Q: What does ML-r2SCAN+rVV10 and r2SCAN give for In$_{2}$Se$_{2}$Te$_{2}$Zn (C2, #5)?
A: The band center of the strongest IR absorption is 193 cm-1.

Task: estimate the ML-r2SCAN+rVV10 and r2SCAN result for Na$_{8}$Sb$_{4}$Si (Fd-3m, #227).
Answer: band center of the strongest IR absorption 252 cm-1

Task: estimate the ML-DFT-r2SCAN result for CaSnO3 (Cmcm).
Answer: band center of the strongest IR absorption 360 cm-1

Q: What does ML-DFT-r2SCAN give for Al$_{2}$Ca$_{3}$Fe$_{2}$O$_{9}$ (F222, #22)?
A: The band center of the strongest IR absorption is 574 cm-1.

Q: What does ML-r2SCAN+U and HSE06 give for CoCuF$_{12}$Mn$_{3}$V (P4$_{2}$nm, #102)?
A: The band center of the strongest IR absorption is 384 cm-1.

Task: estimate the ML-DFT-r2SCAN result for Hf2ZrO6 (Pca21).
Answer: band center of the strongest IR absorption 357 cm-1

Q: What does ML-r2SCAN and HSE06 give for C$_{4}$FeGe$_{3}$N$_{10}$ (P-1, #2)?
A: The band center of the strongest IR absorption is 2328 cm-1.

Task: estimate the ML-DFT-r2SCAN result for Bi$_{3}$Br$_{2}$LaO$_{11}$ (Pbam, #55).
Answer: band center of the strongest IR absorption 471 cm-1

Q: What does ML-DFT-r2SCAN give for Ca2InO3F (P4/nmm)?
A: The band center of the strongest IR absorption is 300 cm-1.

Task: estimate the ML-r2SCAN+rVV10 and r2SCAN result for Ba$_{3}$Ge$_{2}$P$_{4}$ (C2/c, #15).
Answer: band center of the strongest IR absorption 293 cm-1

Task: estimate the ML-r2SCAN+rVV10 and r2SCAN result for HgP$_{2}$Se$_{3}$SiTe (Cm, #8).
Answer: band center of the strongest IR absorption 440 cm-1

Task: estimate the ML-DFT-r2SCAN result for Bi$_{2}$ILaO$_{4}$ (P4/mmm, #123).
Answer: band center of the strongest IR absorption 237 cm-1